Crystal & Symmetry & Functional & Remark & Highest optical phonon frequency at Γ [1/cm] \\
\hline
SrNiGe2 & Cmcm & ML-DFT (r2SCAN) & without LO-TO splitting & 252 \\
tetragonal SnBiNaTe$_{4}$ & I-4m2 & ML-r2SCAN+rVV10 & without LO-TO splitting & 188 \\
TlGaSi2O6 & P1 & ML-DFT (r2SCAN) & without LO-TO splitting & 1107 \\
Ca2VZrO6 & P21/c & ML-r2SCAN+U & without LO-TO splitting & 784 \\
monoclinic CeK$_{2}$F$_{6}$ & P2$_{1}$/c & ML-r2SCAN+rVV10 & without LO-TO splitting & 497 \\
triclinic MoCoF$_{6}$ & P-1 & ML-r2SCAN+U & without LO-TO splitting & 631 \\
orthorhombic ordered Zn$_{0.5}$Hg$_{1.5}$GeAs$_{2}$P$_{2}$ & P2$_{1}$2$_{1}$2 & ML-r2SCAN+rVV10 & without LO-TO splitting & 385 \\
rhombohedral TlSbF$_{6}$ & R-3m & ML-DFT (r2SCAN) & without LO-TO splitting & 643 \\
rhombohedral Au$_{6}$TaLi$_{2}$ & R-3m & ML-hybrid DFT (HSE06) & without LO-TO splitting & 276 \\
triclinic Pb$_{8}$OsAg$_{2}$Cr$_{8}$O$_{36}$ & P-1 & ML-DFT (r2SCAN) & without LO-TO splitting & 924 \\
monoclinic La$_{3}$B$_{2}$ & Pm & ML-DFT (r2SCAN) & without LO-TO splitting & 730 \\
cubic TaCu$_{2}$AgS$_{4}$ & F-43m & ML-DFT (r2SCAN) & without LO-TO splitting & 420 \\